Machine-learning estimates, not calculations

## LuMg(100) (Pm-3m)/HoHg(110) (Pm-3m)
ML-estimated r²SCAN+rVV10 results
interface separation energy: 2.28 J m-2

## YbIn(110) (Pm-3m)/Y₂C(0001) (R-3m)
ML-estimated r²SCAN+rVV10 results
interface separation energy: 2 J m-2

## Sn(101) (I4₁/amd)/MgCN₂(11-20) (R-3m)
ML-estimated r²SCAN+rVV10 results
remark: this method failed a lab check: work of separation
interface separation energy: 0.4 J m-2

## Pb(111) on SrF2(110) (fluorite structure)
ML-estimated r²SCAN+rVV10 results
remark: this method failed a lab check: a work of adhesion's change between two substrates
work of interfacial separation per unit area: 0.33 J m-2

## I4/mmm Y2BiO2(101) on P4/nmm HfSiS(001)
ML-estimated r²SCAN+rVV10 results
interface separation energy: 0.73 J m-2

## Ni₂Si(001) (Pnma)/RuAl(110) (Pm-3m)
ML-estimated r²SCAN+rVV10 results
interface separation energy: 3.95 J m-2

## P-62m Pt2Ge(11-21) on P-6m2 TaN(11-20)
ML-estimated r²SCAN+rVV10 results
interface separation energy: 3.51 J m-2

## Ta₂Te₃(20-1) (C2/m)/BaTe(100) (Fm-3m)
ML-estimated r²SCAN+rVV10 results
remark: this method failed a lab check: work of separation
interface separation energy: 0.37 J m-2

## RuAl(110) (Pm-3m)/CuTe(001) (Pmmn)
ML-estimated r²SCAN+rVV10 results
interface separation energy: 1.47 J m-2

## TiAl(001) (P4/mmm)/NbN(100) (Fm-3m)
ML-estimated r²SCAN+rVV10 results
interface separation energy: 3.79 J m-2

## Nb₂GaC(0001) (P6₃/mmc)/V₃Sn(111) (Pm-3n)
ML-estimated r²SCAN+rVV10 results
interface separation energy: 4.73 J m-2

## P4/mbm Mo3B2(110) on Pnma CsPbBr3(010)
ML-estimated r²SCAN+rVV10 results
remark: this method failed a lab check: work of separation
interface separation energy: 1.45 J m-2

## AlP(110) (F-43m)/Ba₂NF(10-14) (R-3m)
ML-estimated r²SCAN+rVV10 results
interface separation energy: 1.08 J m-2

## NbN(10-11) (P-6m2)/Al(100) (Fm-3m)
ML-estimated r²SCAN+rVV10 results
interface separation energy: 3.25 J m-2

## FePd(001) (P4/mmm)/WN(10-10) (P-6m2)
ML-estimated r²SCAN+rVV10 results
interface separation energy: 3.52 J m-2

## P63/mmc Os(10-11) on F-43m AlP(110)
ML-estimated r²SCAN+rVV10 results
remark: this method failed a lab check: work of separation
interface separation energy: 3.22 J m-2